Note: every value here is a machine-learned estimate of the named method's result; none was calculated or measured. Some random noise has been added.

For the stepwise interstitial binding energy for Ge (Fd-3m) containing the Na_i defect attached to the vacancy-centred Te2V cluster (remark: all defects neutral), the ML-estimated HSE06 value is about 1.5 eV.
The interstitial trapping energy obtained with ML-estimated HSE06 for the complex formed when a single Mo interstitial joins the dopant-decorated vacancy SbV in Ge (remark: all defects neutral) is 2.48 eV.
Entry for an interstitial Pd atom next to a single Zr interstitial in germanium: ML-estimated HSE06 neutral complex binding energy = 1.44 eV.
Next is the 1NN complex of Ti on a host lattice site with the Ti-on-Si substitution in Si (Fd-3m), where ML-estimated HSE06 puts the defect-pair binding energy (all species neutral, positive for attraction) at about 2.0 eV.
The defect-defect binding energy for a single Pd atom replacing Ge adjacent to Te substituting for Ge in Ge (Fd-3m) (remark: all defects neutral), according to ML-estimated HSE06, is about 2.2 eV.
Evaluating the total complex binding energy (summed formation energies of the neutral constituents minus that of the neutral cluster) for a monovacancy with one N and two Mg substituted in its first shell in silicon with ML-estimated HSE06 gives 6.1 eV.
If ML-estimated HSE06 is used for a cluster of two P and two Mg substituted next to a vacancy in silicon, the resulting overall cluster binding energy (all species neutral, positive when more stable than the fully separated parts) is 6.94 eV.
What does ML-estimated HSE06 give for the trap binding energy (last interstitial only, all species neutral, positive if trapped) of Pt at an interstitial site attached to the vacancy-centred Al2V cluster in germanium? 4.42 eV.
Note that the ML-estimated HSE06 interstitial-to-cluster binding energy for the complex formed when the Mo interstitial joins a vacant site bordered by four Ga in substitutional positions in Ge (remark: all defects neutral) is 1.9 eV.
Based on ML-estimated HSE06, the pairing energy (isolated neutral defects minus neutral pair, positive if bound) for the first-neighbour pair formed by interstitial Ta and In at a site normally held by Si in SiGe is estimated at about 1.3 eV.
This section concerns substitutional Sc on the Si site adjacent to one C atom in place of a host Si atom in SiGe, whose pair dissociation energy (energy needed to split the neutral pair into isolated neutral defects) in ML-estimated HSE06 is 0.4 eV.
Result for one Ta atom in place of a host Ge atom with one Br atom in place of a host Si atom as its nearest neighbour in SiGe, ML-estimated HSE06 level, pair binding energy (neutral charge states, negative if unbound): about 1.0 eV.
Applied to the nearest-neighbour configuration of Zr at an interstitial site and Li at a site normally held by Si in silicon (remark: all defects neutral), ML-estimated HSE06 gives the defect-pair binding energy as about 2.60 eV.
At the ML-estimated HSE06 level, the interstitial-to-cluster binding energy for the defect in Si made by adding one Ta atom in an interstitial position to a vacancy whose nearest neighbours include four C (remark: all defects neutral) is about 4.15 eV.
Property: complex binding energy (sum of the two neutral formation energies minus that of the neutral pair); system: the Mn_Ge substitutional defect adjacent to a single Fe atom replacing Si in SiGe (F-43m); ML-estimated HSE06 value: 1.4 eV.
Going by ML-estimated HSE06, the trapping energy (energy released when the neutral cluster binds one more neutral interstitial) for one Pt atom in an interstitial position trapped by a monovacancy with two Sb substituted in its first shell in Ge should be 3.09 eV.
